Calculated results with some random noise added

{"compound": "zinc-blende Si0.5Ge0.5", "system": "complex of arsenic at the silicon position and a silicon vacancy defect, compositionally ordered alloy", "method": "approximate HSE06", "remark": "As_Si–v_Si(+1) can rearrange into a lower defect; As_Si–v_Si(0) can rearrange into a lower defect", "transition level above valence band (+1/0) [eV]": 0.22}
{"compound": "3C-SiC", "space_group": "No. 216", "system": "complex of aluminum at the silicon position and a carbon-on-silicon antisite defect", "method": "approximate HSE06", "transition level above valence band (+1/0) [eV]": 0.11}
{"compound": "beta-Ga2O3", "system": "complex of silicon at the gallium position and an oxygen vacancy defect", "method": "approximate HSE06", "remark": "Si_Ga–v_O(+3) has rearranged away from the named sites", "transition level above valence band (+3/+1) [eV]": 3.41}
{"compound": "rhombohedral LaAlO3", "space_group": "R-3c", "system": "Sr on La's site next to a vacancy of O", "method": "approximate HSE06", "transition level above valence band (0/-1) [eV]": 4.06}
{"compound": "ordered Hf0.5Zr0.5O2", "space_group": "No. 7", "system": "complex of gallium at the hafnium position and yttrium at the zirconium position, compositionally ordered alloy", "method": "approximate HSE06", "transition level above valence band (0/-2) [eV]": 1.41}
{"compound": "corundum (Al2O3)", "system": "complex of calcium at the aluminum position and calcium at the aluminum position", "method": "approximate HSE06", "transition level above valence band (-1/-2) [eV]": 1.67}
{"compound": "molybdenite (MoS2)", "space_group": "No. 194", "system": "complex of nitrogen at the sulfur position and titanium at the molybdenum position", "method": "approximate HSE06", "remark": "N_S–Ti_Mo(-3) may not be converged; at or just beyond a band edge in HSE06", "transition level above valence band (-2/-3) [eV]": 1.41}
{"compound": "tungstenite (WS2)", "space_group": "No. 194", "system": "complex of carbon at the sulfur position and molybdenum at the tungsten position", "method": "approximate HSE06", "transition level above valence band (0/-1) [eV]": 0.85}
{"compound": "MgO", "system": "scandium at the magnesium position", "method": "approximate HSE06", "transition level above valence band (+1/0) [eV]": 6.5}
{"compound": "tetragonal rutile SnO2", "system": "complex of gallium at the tin position and gallium at the tin position", "method": "approximate HSE06", "transition level above valence band (-1/-2) [eV]": 1.49}
{"compound": "AlN", "system": "hafnium at the aluminum position", "method": "approximate HSE06", "transition level above valence band (0/-1) [eV]": 6.13}
{"compound": "A-type La2O3", "system": "complex of nitrogen at the oxygen position and an oxygen vacancy defect", "method": "approximate HSE06", "remark": "N_O–v_O(+7) has rearranged away from the named sites; N_O–v_O(+7) may not be converged; N_O–v_O(+6) has rearranged away from the named sites; N_O–v_O(+6) may not be converged; a level of N_O–v_O may be missing", "transition level above valence band (+7/+6) [eV]": 1.4}
{"compound": "GaN", "system": "complex of iron at the gallium position and a beryllium interstitial", "method": "approximate HSE06", "transition level above valence band (+2/+1) [eV]": 0.69}
{"compound": "zinc-blende BN", "system": "complex of silicon at the boron position and a nitrogen vacancy defect", "method": "approximate HSE06", "transition level above valence band (+1/0) [eV]": 3.28}
{"compound": "monoclinic ZrO2", "system": "complex of lanthanum at the zirconium position and niobium at the zirconium position", "method": "approximate HSE06", "transition level above valence band (-1/-2) [eV]": 4.48}
{"compound": "monoclinic HfO2", "space_group": "P21/c", "system": "In on Hf's site next to Mg on Hf's site", "method": "approximate HSE06", "transition level above valence band (-1/-3) [eV]": 2.21}
{"compound": "α-quartz SiO2", "system": "complex of aluminum at the silicon position and aluminum at the silicon position", "method": "approximate HSE06", "transition level above valence band (-1/-2) [eV]": 3.36}
{"compound": "Si", "system": "complex of a substitutional carbon dopant and a carbon interstitial", "method": "approximate HSE06", "remark": "at or just beyond a band edge in HSE06", "transition level above valence band (+1/0) [eV]": -0.28}
{"compound": "bixbyite In2O3", "system": "complex of an oxygen self-interstitial and an oxygen self-interstitial", "method": "approximate HSE06", "transition level above valence band (+1/0) [eV]": 1.04}
{"compound": "bixbyite Sc2O3", "system": "complex of silicon at the scandium position and zirconium at the scandium position", "method": "approximate HSE06", "transition level above valence band (+2/+1) [eV]": 5.13}
{"compound": "zinc-blende GaAs", "space_group": "F-43m", "system": "N on As's site next to interstitial Li", "method": "approximate HSE06", "remark": "the host may rearrange around N_As–Li_i(-1)", "transition level above valence band (+1/-1) [eV]": 1.11}
{"compound": "cubic BAs", "space_group": "No. 216", "system": "hydrogen interstitial", "method": "approximate HSE06", "transition level above valence band (0/-1) [eV]": 0.97}
{"compound": "ZnO", "system": "complex of lithium at the zinc position and an oxygen vacancy defect", "method": "approximate HSE06", "transition level above valence band (+1/-1) [eV]": 1.92}
{"compound": "beta-Si3N4", "space_group": "P63/m", "system": "C on Si's site next to interstitial O", "method": "approximate HSE06", "remark": "C_Si–O_i(0) can rearrange into a lower defect; C_Si–O_i can rearrange into a lower defect", "transition level above valence band (0/-2) [eV]": 2.69}
{"compound": "CaF2", "space_group": "Fm-3m", "system": "La on Ca's site next to O on F's site", "method": "approximate HSE06", "remark": "the host may rearrange around La_Ca–O_F(+2)", "transition level above valence band (+2/+1) [eV]": 1.97}
{"compound": "cubic diamond (C)", "system": "substitutional beryllium dopant", "method": "approximate HSE06", "transition level above valence band (0/-1) [eV]": 0.82}